Crystal & Symmetry & Functional & Remark & Result \\
\hline
Rb2CeLa2Se6 & C2/m & ML-r2SCAN+rVV10 & - & mh* 2.27 m_0 \\
amorphous Hf59Sn41 oxide & - & ML-r2SCAN+rVV10 & a learned potential made the glass & density (d) 8.24 g/cm^3 \\